Estimates for ideal, clean interfaces

[ML-r2SCAN+rVV10] tetragonal YSi2(101) on top of α-W(111): W_sep = 4.16 J/m^2
[ML-r2SCAN+rVV10] cubic HfRu(100) on top of trigonal SrMg2Sb2(0001) (remark: this method failed a lab check: work of separation): W_sep = 2.45 J/m^2
[ML-r2SCAN+rVV10] cubic Cu3Au(111) on top of hexagonal La10Si8O3(10-10): W_sep = 2.37 J/m^2
[ML-r2SCAN+rVV10] α-Co2Si(101) on top of tetragonal BaSe3(100) (remark: this method failed a lab check: work of separation): W_sep = 2.25 J/m^2
[ML-r2SCAN+rVV10] orthorhombic TiGe2(010) on top of cubic PrB6(111): W_sep = 1.6 J/m^2
[ML-r2SCAN+rVV10] face-centered cubic Ag(110) on top of orthorhombic MoO3(100) (remark: this method failed a lab check: work of separation): W_sep = 0.81 J/m^2
[ML-r2SCAN+rVV10] Pb(111) on a BaO(110) substrate (remark: this method failed a lab check: a work of adhesion's change between two substrates): W_sep = 0.84 J/m^2
[ML-r2SCAN+rVV10] hexagonal NbN(10-10) on top of cubic TmAu(100): W_sep = 3.14 J/m^2
[ML-r2SCAN+rVV10] body-centered cubic Na(110) on top of trigonal CaMg2Bi2(0001) (remark: this method failed a lab check: work of separation): W_sep = 0.5 J/m^2
[ML-r2SCAN+rVV10] cubic HoTl(110) on top of tetragonal Hf3Si2(100): W_sep = 2.71 J/m^2
[ML-r2SCAN+rVV10] In(101) on a ZrSi(210) substrate (remark: this method has passed no lab check, and failed one on pairs that react): W_sep = 1.67 J/m^2
[ML-r2SCAN+rVV10] ζ-Fe2N-type W2C(010) on top of cubic ZrN(100): W_sep = 3.18 J/m^2
[ML-r2SCAN+rVV10] hexagonal Sm(0001) on top of cubic YMg(110): W_sep = 1.93 J/m^2
[ML-r2SCAN+rVV10] La(001) on HfO2(111) (baddeleyite structure) (remark: this method failed a lab check: a work of adhesion's change between two substrates): W_sep = 1.4 J/m^2
[ML-r2SCAN+rVV10] cubic LaSb(100) on top of rhombohedral HgIn(11-20): W_sep = 0.91 J/m^2
[ML-r2SCAN+rVV10] cubic KZnF3(110) on top of tetragonal Cu2S(101): W_sep = 0.58 J/m^2